# A fitted model's guesses for materials that may not exist

Calculations on Zr2Ni3Zn5 (Cmc21) with ML-r2SCAN yield an E_coh per atom of 3.58 eV/atom. Calculations on Sr2GeO4 (I41/acd) with ML-r2SCAN yield an E_coh per atom of 5.38 eV/atom. With ML-r²SCAN+rVV10, we obtain for At₃Br₉Hf₂V₂ (C2/m) an E_coh per atom of 3.83 eV/atom. With ML-r²SCAN+rVV10, we obtain for AsBi₃Se₆ (Cmc2₁) an E_coh per atom of 2.95 eV/atom. Calculations on Ti2PdAu (P4mm) with ML-r2SCAN yield an E_coh per atom of 4.75 eV/atom. With ML-r2SCAN, we obtain for AlHf₃Nb₂ (Cmmm) an E_coh per atom of 6.08 eV/atom. Calculations on CrGeO₆Pt (P4₂nm) with ML-r²SCAN+rVV10 yield an E_coh per atom of 5.09 eV/atom. Calculations on MgPt2SbB (P4/mmm) with ML-r2SCAN yield an E_coh per atom of 4.64 eV/atom. With ML-r2SCAN, we obtain for Ba2Sr2Au3 (Cmcm) an E_coh per atom of 3.24 eV/atom. Calculations on N₂PbSr₂ (P4₂/mbc) with ML-r2SCAN yield an E_coh per atom of 3.71 eV/atom. With ML-r²SCAN+rVV10, we obtain for AgMo2SbO8 (C2/m) an E_coh per atom of 5.09 eV/atom. With ML-r2SCAN, we obtain for Bi₅Lu₃O₁₂ (P1) an E_coh per atom of 5.13 eV/atom. Calculations on Mg₃Ru₂ (Pbcn) with ML-r2SCAN yield an E_coh per atom of 3.61 eV/atom. With ML-r2SCAN, we obtain for Zr7S12 (P-1) an E_coh per atom of 5.81 eV/atom. Calculations on Cd₂HgSe₄Zn (P4̄2m) with ML-r²SCAN+rVV10 yield an E_coh per atom of 2.59 eV/atom. Calculations on Fe₁₂O₃₃Rh (C2) with ML-r2SCAN yield an E_coh per atom of 4.43 eV/atom.